About these data: all values are estimated by a machine-learned model of the named method and are neither calculated nor measured. Some random noise has been added.

The work of separation (relaxed, with the impurity staying on whichever surface gives the lower energy) that ML-estimated r2SCAN+rVV10 assigns to the interface between Sn(100) and β-YF3-type YF3(010) containing 1.3e15 Mg atoms per square centimetre (remark: this method failed a lab check: a work of adhesion's change between two substrates) is 0.6 J/m².
The relaxed interfacial work of separation that ML-estimated r2SCAN+rVV10 assigns to a layer of Pd(111) on a substrate of HfO2(210) (polar orthorhombic hafnia structure) with 0.75 ML of B sandwiched between them (remark: this method failed a lab check: a work of adhesion's change between two substrates) is 1.6 J/m2.
The relaxed work of separation obtained with ML-estimated r2SCAN+rVV10 for an interface holding 2.6e14 atoms/cm² of P between TiN(001) and TaN(001) (rock salt structure) (remark: this method has passed no lab check, and failed one on pairs that react) is 1.29 J/m2.
ML-estimated r2SCAN+rVV10 work of separation for the Zr(0001)/Hf-ended HfB2(0001) (aluminium diboride structure) junction incorporating 10.1 atoms/nm² of N (remark: this method has passed no lab check, and failed one on pairs that react): 4.5 J/m2.
The entry for CuAu(101) bonded to Ta2Si(112) (CuAl2 structure) with an amount of F equivalent to 0.75 ML in between (remark: this method has passed no lab check, and failed one on pairs that react) records the ML-estimated r2SCAN+rVV10 relaxed interfacial work of separation as 0.59 J/m2.
Note that the ML-estimated r2SCAN+rVV10 relaxed interfacial work of separation for a layer of Nb(110) on a substrate of HfN(110) (rock salt structure) with Cr at 1.09 monolayer coverage sandwiched between them (remark: this method has passed no lab check, and failed one on pairs that react) is 4.8 J/m2.
We report the ML-estimated r2SCAN+rVV10 relaxed work of separation (impurity left on the energetically preferred surface) for monoclinic tungsten trioxide-type WO3(001) covered first with 0.75 ML of N and then with CuAu(101) (remark: this method failed a lab check: a work of adhesion's change between two substrates) as about 0.5 J/m2.
Question: For the TiN(001)/Zr-ended orthorhombic perovskite-type SrZrO3(010) boundary decorated with 0.56 ML of S (remark: not checked against measurements), what is the work of separation (relaxed, with the impurity staying on whichever surface gives the lower energy) in ML-estimated r2SCAN? Answer: about 0.3 J/m2.
We report the ML-estimated r2SCAN+rVV10 work of adhesion (energy per area to part the interface into relaxed surfaces, leaving the impurity where the energy is lower) for an interface holding O at an areal density of 10.2 nm^-2 between Ag(001) and TaSi2(0001) (C40 structure) (remark: this method has passed no lab check, and failed one on pairs that react) as 0.9 J/m2.
Result for the Fe(110)/Pd-ended PdCoO2(0001) (delafossite structure) stack with Mn at an areal density of 1.5 nm^-2 between the layers (remark: not checked against measurements), ML-estimated r2SCAN level, relaxed film-substrate work of separation: 4.48 J/m².
